ML-r2SCAN and r2SCAN+rVV10 predicts that thallium molybdenum selenide (Tl₂MoSe₄) in P1̄ has a static dielectric constant of 19.9. ML-HSE06, on the structure from r2SCAN gives strontium vanadium oxide (Sr₃VO₆) in Cmc2₁ an ε_inf of 3.56. ML-r2SCAN predicts that an AgWSbO₆(0001) slab in P3̄1c has a specific surface energy of 0.28 J/m2. ML-r2SCAN+rVV10 with HSE06 band edges gives R-3m Sr2NBr(0001) on I-42d MgGeP2(110) a valence band offset (Sr₂NBr relative to MgGeP₂) of -0.24 eV. ML-r2SCAN+rVV10 gives a single yttrium impurity atom in Sb in R3̄m an enthalpy of solution from the pure element of -1.10 eV. ML-r2SCAN with HSE06's shift predicts that a-Ta₁₇Al₉Hf₆.₁O₆₈ (remark: a learned potential made the glass; this method failed a lab check) has an estimated optical gap E_opt from Tauc extrapolation of 4.85 eV. ML-r2SCAN predicts that a single tantalum impurity atom in Au in Fm3̄m has an enthalpy of solution from the pure element of 0.41 eV. ML-r2SCAN gives the (001) surface plane of vanadium sulfide (V₁₁S₁₆) in Pm a ΔE_H₂O* (r2SCAN) of -0.97 eV. ML-r2SCAN predicts that an intermetallic Ni₂TaSn(111) slab in I4/mmm has an E_vac − EF of 4.69 eV. ML-r2SCAN+U+rVV10 predicts that CoAgP2O7 in P-1 has an estimated band gap Eg of 0.82 eV. an ML model of the study of adsorption in HSE06 (starting from r2SCAN's structures) predicts that an intermetallic ThPd₅Ag₂(114) slab in I4/mmm has an adsorption energy E_ads of N at the HSE06 level of 0.85 eV. ML-r2SCAN gives cesium zinc fluoride (CsZnF₃) in P2₁2₁2₁ an average electron effective mass of 0.52 m0. ML-r2SCAN predicts that CsB3 in I4/mcm has an incompressibility of 48.9 GPa. ML-HSE06 predicts that a Ga-site vacancy (VGa) in gallium yttrium nitride (Ga₃YN₄) in Pm (remark: further charges may be stable) has an ε(0/-1) − Ev of 1.50 eV. ML-r2SCAN predicts that palladium containing dissolved rhenium at 850 kelvin has a free energy of solute segregation to grain boundaries of -0.16 eV. ML-r2SCAN predicts that crystalline TiZrC₂ on amorphous hafnium oxide (remark: a learned potential made the glass) has a work per unit area to separate the interface without relaxation of 1.78 J/m2. ML-r2SCAN+rVV10 predicts that Sc₄CrTe₆Mo in R3m has an estimated band gap Eg of 0.00 eV. ML-r2SCAN predicts that intermetallic LuNi₅Sn in Pnma has an incompressibility of 157 GPa. ML-r2SCAN with HSE06 band edges gives the interface between HfSn and AlGaN₂(101̄0) (remark: this method failed a lab check) a Schottky barrier to the conduction band of 1.34 eV. ML-HSE06 predicts that a SiP₂C₂O₇(100) slab in P1̄ (from the bulk band edges) has a valence band maximum below the vacuum level of 8.06 eV. ML-r2SCAN+rVV10 predicts that lanthanum oxide (LaO₂) in Cmcm has an E_f of -3.07 eV/atom. ML-r2SCAN gives a single cobalt impurity atom in fcc Cu an enthalpy of solution from the pure element of 0.53 eV. ML-r2SCAN+rVV10 predicts that amorphous Al58Zr36Ti6 oxide (remark: a learned potential made the glass) has a density of 4.19 g/cm3.